# Surrogate-model predictions for possibly hypothetical materials

trigonal Na2Zr9CuSe2S (P-3m1)
functional: ML-r²SCAN
DOS at the Fermi level: 0.592 per eV per atom

monoclinic ordered AlTlZn0.75Hg0.25Te4 (P2_1/c)
functional: ML-r2SCAN+rVV10
cohesive energy E_c: 2.88 eV/atom